crystal & symmetry & method & R at λ = 550 nm [%] \\
\hline
hexagonal Al3Zn2NiHf3 & P-62m & ML-DFT-r2SCAN & 52 \\
monoclinic Hf6Te2Se & C2/m & ML-DFT-r2SCAN & 49 \\
monoclinic LiNb2As & C2/m & ML-DFT-r2SCAN & 51 \\
Mn2GaIn & P4/mmm & ML-DFT-r2SCAN & 50 \\
CoNi2Al4 & R-3m & ML-DFT-r2SCAN & 50 \\
Er2FeCo3SiRuRh & Pm & ML-DFT-r2SCAN & 56 \\
tetragonal Al4Au6La & I-42m & ML-DFT-r2SCAN & 63 \\
SrCaAg10 & Pmmm & ML-DFT-r2SCAN & 82 \\
tetragonal MgPt5Cu4 & P4/mmm & ML-DFT-r2SCAN & 60 \\
Cr6Co & Cmme & ML-DFT-r2SCAN & 55 \\
triclinic Sn2NiSc24Mg3Sr & P1 & ML-DFT-r2SCAN & 52 \\
tetragonal Ru12Ti3Sc & P4/mmm & ML-DFT-r2SCAN & 64 \\
orthorhombic Sn8Ni16VNb7 & Immm & ML-DFT-r2SCAN & 52 \\
orthorhombic Ir2Ra3As3 & Cmcm & ML-DFT-r2SCAN & 37 \\
monoclinic Ga3In8Ge4 & C2/m & ML-DFT-r2SCAN & 77 \\
tetragonal In3MgLa2 & P4/mmm & ML-DFT-r2SCAN & 64 \\
hexagonal Al5Ti6 & P63/mmc & ML-DFT-r2SCAN & 55 \\
cubic Ga3PtSc & Pm-3m & ML-DFT-r2SCAN & 53 \\
monoclinic Ta2AuSe6 & C2/m & ML-r2SCAN+rVV10 & 35 \\
rhombohedral PuAsCl & R-3m & ML-r2SCAN+rVV10 & 29 \\
orthorhombic Ni3Pd2 & Aem2 & ML-DFT-r2SCAN & 68 \\
rhombohedral Ta3HfCa4N8 & R-3m & ML-DFT-r2SCAN & 15 \\
trigonal Ga2Pd3In & P-3m1 & ML-DFT-r2SCAN & 48 \\
tetragonal Mo2Mn2Sc6BaS2 & I4/mmm & ML-DFT-r2SCAN & 48 \\